{"compound": "GaPt5Zn4", "space_group": "P4/mmm, no. 123", "method": "ML-DFT (r2SCAN)", "reflectance (633 nm) [%]": 58.9}
{"compound": "SrMg2CuAu", "space_group": "I4mm, no. 107", "method": "ML-DFT (r2SCAN)", "reflectance (633 nm) [%]": 76.0}
{"compound": "BaGe2NiGa", "space_group": "I4mm, no. 107", "method": "ML-DFT (r2SCAN)", "reflectance (633 nm) [%]": 56.5}
{"compound": "Sc4As2PS", "space_group": "P2/m, no. 10", "method": "ML-r2SCAN+rVV10", "reflectance (633 nm) [%]": 35.2}
{"compound": "Ca2CrGa3NiGe7", "space_group": "P-4m2, no. 115", "method": "ML-DFT (r2SCAN)", "reflectance (633 nm) [%]": 57.9}
{"compound": "Zr2Mo", "space_group": "R-3m, no. 166", "method": "ML-DFT (r2SCAN)", "reflectance (633 nm) [%]": 56.2}
{"compound": "BaPtP3", "space_group": "Pmn21", "method": "ML-r2SCAN+rVV10", "reflectance (633 nm) [%]": 35.9}
{"compound": "NaAg5Cl8", "space_group": "I4mm, no. 107", "method": "ML-r2SCAN+rVV10", "reflectance (633 nm) [%]": 7.2}